Surrogate-model predictions

Calculations on Gd₂BiO₂ (001) [I4/mmm] deposited on PdCoO₂ (0001) [R3̄m] with ML-r2SCAN+rVV10 yield a work of separation of 5.49 J/m².

With ML-r2SCAN+rVV10, we obtain for the B₂O₃ (011̄1) (trigonal boria structure)–Os (0001) interface (remark: this method failed a lab check: a work of adhesion's change between two substrates) a work of separation of 0.53 J/m².

With ML-r2SCAN+rVV10, we obtain for the B-terminated ScB₂ (0001) (aluminium diboride structure)–CuPd (110) interface (remark: this method has passed no lab check, and failed one on pairs that react) a work of separation of 4.28 J/m².

With ML-r2SCAN+rVV10, we obtain for the SiC (112̄0) (4H structure)–Ag (001) interface (remark: this method failed its lab check) a work of separation of 1.89 J/m².

Calculations on P4/mmm MnGa(001) on P63/mmc WSe2(0001) with ML-r2SCAN+rVV10 (remark: this method failed a lab check: work of separation) yield a work of separation of 1.01 J/m².

Calculations on P63/mmc Ti2AlC(0001) on Pm-3m ScRh3(110) with ML-r2SCAN+rVV10 yield a work of separation of 5.28 J/m².

Calculations on NbN (101̄0) [P6̄m2] deposited on ZrW₂ (100) [Fd3̄m] with ML-r2SCAN+rVV10 yield a work of separation of 3.68 J/m².

With ML-r2SCAN+rVV10, we obtain for Pt(111) on BaO-ended BaZrO3(001) (cubic perovskite structure) (remark: this method failed a lab check: a work of adhesion's change between two substrates) a work of separation of 1.05 J/m².

With ML-r2SCAN+rVV10, we obtain for Imm2 Cu2GeTe3(010) on P63/mmc NiAs(10-10) a work of separation of 0.64 J/m².

Calculations on Cmcm ScGe(010) on Pm-3m YbHg(100) with ML-r2SCAN+rVV10 yield a work of separation of 1.84 J/m².

Calculations on Ir(001) on TiSi2(010) (C49 structure) with ML-r2SCAN+rVV10 (remark: this method has passed no lab check, and failed one on pairs that react) yield a work of separation of 5.18 J/m².

Calculations on BaAg₂ (011) [Imma] deposited on AgAlTe₂ (110) [I4̄2d] with ML-r2SCAN+rVV10 (remark: this method failed a lab check: work of separation) yield a work of separation of 0.9 J/m².

Calculations on W₅Si₃ (110) [I4/mcm] deposited on GaF₃ (101̄4) [R3̄c] with ML-r2SCAN+rVV10 (remark: this method failed a lab check: work of separation) yield a work of separation of 1.71 J/m².

With ML-r2SCAN+rVV10, we obtain for CuAl₂ (101) [I4/mcm] deposited on Pd₃B (110) [Pnma] a work of separation of 3.5 J/m².

With ML-r2SCAN+rVV10, we obtain for TiAl (001) [P4/mmm] deposited on Ni₃S₂ (011̄2) [R32] a work of separation of 4.13 J/m².

Calculations on Cr₂AlC (0001) [P6₃/mmc] deposited on Nb₃Te (111) [Pm3̄n] with ML-r2SCAN+rVV10 yield a work of separation of 4.05 J/m².

Calculations on YH₂ (110) [Fm3̄m] deposited on NbRuSb (110) [F4̄3m] with ML-r2SCAN+rVV10 (remark: this method failed a lab check: work of separation) yield a work of separation of 2.13 J/m².

Calculations on NbTe₂ (201̄) [C2/m] deposited on ZrS₂ (0001) [P3̄m1] with ML-r2SCAN+rVV10 (remark: this method failed a lab check: work of separation) yield a work of separation of 0.34 J/m².

With ML-r2SCAN+rVV10, we obtain for AlTaO₄ (010) [Pbcn] deposited on Si₂CN₄ (100) [Aea2] a work of separation of 2.14 J/m².

Calculations on Cr₃C (011) [Pnma] deposited on Gd₂O₃ (110) [Ia3̄] with ML-r2SCAN+rVV10 (remark: this method failed a lab check: work of separation) yield a work of separation of 2.92 J/m².

Calculations on Cu₂SiS₃ (010) [Cc] deposited on SrS (100) [Fm3̄m] with ML-r2SCAN+rVV10 yield a work of separation of 0.48 J/m².

Calculations on YCu₅ (101̄0) [P6/mmm] deposited on ZnO (0001)B [P6₃mc] with ML-r2SCAN+rVV10 (remark: this method failed a lab check: work of separation) yield a work of separation of 2.9 J/m².

With ML-r2SCAN+rVV10, we obtain for Ru₅Si₃ (110) [Pbam] deposited on CoGa (110) [Pm3̄m] a work of separation of 4.02 J/m².

Calculations on BaPd (111) [Cmcm] deposited on Pr₂O₂S (011̄1) [P3̄m1] with ML-r2SCAN+rVV10 (remark: this method failed a lab check: work of separation) yield a work of separation of 0.72 J/m².